Output of a DFT surrogate (not first-principles results).

According to ML-r²SCAN, LaH16C13N2O2 (space group P1) has a mean lattice thermal conductivity with one isotope of each element at 300 K by the Boltzmann equation in r2SCAN of 1.54 W/(m K). At the ML-r²SCAN+rVV10 level, yttrium sulfide (Y2S3) (space group C2/c) (temperature: 300) shows a mean lattice thermal conductivity with one isotope of each element at 300 K by the Boltzmann equation in r2SCAN of 4.1 W/(m K). According to ML-r²SCAN+rVV10, In6Cd2SiGeAsP9 (space group P2) (temperature: 300) has a mean lattice thermal conductivity with one isotope of each element at 300 K by the Boltzmann equation in r2SCAN of 15.3 W/(m K). According to ML-r²SCAN, Y4TaAl2V4GaO16 (space group Pm) (at 300 K) has an isotopically pure lattice thermal conductivity of 4.7 W/(m K). According to ML-r²SCAN, Sr5As4P4 (space group C2/m) (at 300 K) has an isotopically pure lattice thermal conductivity of 2.47 W/(m K). According to ML-r²SCAN, SrRhO2 (space group C2/m) (at 300 K) has an isotopically pure lattice thermal conductivity of 11.3 W/(m K). According to ML-r²SCAN, AlGa3N4 (space group P3m1) (at 300 K) has an isotopically pure lattice thermal conductivity of 175 W/(m K). According to ML-r²SCAN+U, Cr3Sr2Ge2O11 (space group C2) (at 300 K) has an isotopically pure lattice thermal conductivity of 5.4 W/(m K). According to ML-r²SCAN+rVV10, ErNaCl4 (space group P2/c) (at 300 K) has an isotopically pure lattice thermal conductivity of 0.92 W/(m K). At the ML-r²SCAN+rVV10 level, Tl2SrSe2 (space group R-3m) (at 300 K) shows an isotopically pure lattice thermal conductivity of 1.23 W/(m K). At the ML-r²SCAN level, Ga2Cs2P5 (space group Cmce) (at 300 K) shows an isotopically pure lattice thermal conductivity of 1.45 W/(m K). According to ML-r²SCAN, rhabdophane-type lanthanum phosphate (at 300 K) has an isotopically pure lattice thermal conductivity of 4.0 W/(m K). At the ML-r²SCAN+U level, V2AlFeO8 (space group C2/m) (at 300 K) shows an isotopically pure lattice thermal conductivity of 8.3 W/(m K). At the ML-r²SCAN+U level, WSnS2O10 (space group P-1) (at 300 K) shows an isotopically pure lattice thermal conductivity of 0.95 W/(m K). At the ML-r²SCAN+U level, ZnNiF4 (space group I41md) (at 300 K) shows an isotopically pure lattice thermal conductivity of 9.3 W/(m K). According to ML-r²SCAN+rVV10, Zn3NiO6H6Cl2 (space group P-3m1) (at 300 K) has an isotopically pure lattice thermal conductivity of 5.0 W/(m K).